Estimates, from a fitted model

Under ambient conditions, the W-Fe-Ni compound W2FeNi has an ML-estimated formation energy of 0.06 eV atom⁻¹.
Under ambient conditions, DyB5IO11 has an ML-estimated atomic volume of 12.95 Å³.
Under ambient conditions, Br3Lu has an ML-estimated high-frequency dielectric constant of 3.65.
Under ambient conditions, Sn0.94Al0.06O2 (tin aluminum oxide) has an ML-estimated band gap of 3.95 electron volts.
Under ambient conditions, Hf3N2 (hafnium nitride) has an ML-estimated Debye temperature of 494 kelvins.
Under ambient conditions, BeNiCl4 (beryllium nickel chloride) has an ML-estimated elastic constant C12 of 20 GPa.
Under ambient conditions, CdNi2Sb2Ti has an ML-estimated Debye temperature of 251 kelvins.
Under ambient conditions, RbTi2BiO6 has an ML-estimated band gap of 3.24 electron volts.